Estimates, from a fitted model

ML-estimated highest phonon frequency [cm⁻¹]:
Mg1 O6 Sr1 W2 (P2<sub>1</sub>/c) = 774
Br3 F5 O5 Ru1 = 902
TiSe<sub>1.4</sub>S<sub>0.6</sub> = 356
O15 Sc7 Y3 = 692
Ca1 Na4 O10 Pr2 Ti2 = 746
Ga1 Na12 P7 Zn3 = 355
Cs3V2O9 = 979
Ca5 Ir1 Ru2 Sb2 Si2 = 387